Surrogate-model predictions

Q: What does surrogate HSE06 give for La on Si's site next to P on Si's site in 4H-SiC?
A: The stabilization energy of the pair in La_Si(+1) + P_Si(+1) → La_Si–P_Si(+2) is -0.04 eV.

Q: What does surrogate HSE06 give for P on N's site next to Y on Al's site in wurtzite AlN [P63mc]?
A: The binding energy of the pair in charge state +3 is 0.95 eV.

Task: estimate the estimated HSE06 result for Cu on Zr's site next to Ga on Zr's site in ZrSiO4 [I41/amd] (remark: shallow levels aren't counted).
Answer: -1/-2 ionization level above the VBM 1.27 eV

Q: What does ML-estimated r2SCAN give for Co_int carrying total charge +3 in HfO2 (monoclinic)?
A: The hopping barrier for long-range diffusion is 3.69 eV.

Q: What does ML-HSE06 give for N occupying one O site paired with one O atom in an interstitial position at nearest-neighbour distance in β-Ga2O3 (remark: shallow levels aren't counted)?
A: The transition level above valence band (0/-1) is 2.54 eV.

Task: estimate the surrogate HSE06 result for a Sr_Ga substitution beside an As_Ga substitution in zinc-blende GaAs [F-43m].
Answer: pair binding energy at total charge 0 0.49 eV

Task: estimate the surrogate HSE06 result for F on the O site paired with Re on the Si site in alpha-quartz SiO2.
Answer: neutral complex dissociation energy 2.33 eV

Task: estimate the estimated HSE06 result for the Ag_B-Zn_B complex in cubic BAs [F-43m] (remark: shallow levels aren't counted).
Answer: ε(-2/-3) referenced to the valence band edge 1.78 eV

Task: estimate the surrogate HSE06 result for an In_Ga substitution paired with an extra, interstitial Cl atom in cubic GaSb.
Answer: pair binding energy for a Fermi level at the conduction band's bottom 0.09 eV

Task: estimate the surrogate HSE06 result for a complex of substitutional Ga on the N sublattice and Ge on the Si site in β-Si3N4.
Answer: binding energy (positive if they attract) (Fermi level at the conduction band's bottom) -0.72 eV

Task: estimate the estimated HSE06 result for the Cu_i-Ga_i pair in wurtzite GaN [P63mc] (remark: shallow levels aren't counted).
Answer: position of the +4/+2 level above the VBM 1.19 eV

Q: What does ML-estimated HSE06 give for a complex of S replacing a Si atom and a Cu atom at an interstitial site in diamond cubic Si [Fd-3m]?
A: The binding energy for all-neutral constituents is 1.14 eV.

Q: What does ML-estimated HSE06 give for a nearest-neighbor pair of a Cr_i interstitial and a Zr_Al substitution in α-Al2O3 [R-3c]?
A: The complex binding energy, Zr_Al(0) + Cr_i(0) → Zr_Al–Cr_i(0) is 1.34 eV.

Q: What does surrogate HSE06 give for interstitial Si in the +2 charge state in litharge-type SnO?
A: The migration barrier is 1.13 eV.

Task: estimate the ML-estimated HSE06 result for S on O's site next to Si on Ge's site in α-quartz GeO2 [P3121] (remark: shallow levels aren't counted).
Answer: distance of the +3/+2 level below the conduction band 5.37 eV

Task: estimate the estimated HSE06 result for Mn in interstitial configuration, q = +2 in zinc-blende GaP.
Answer: activation energy for migration 0.95 eV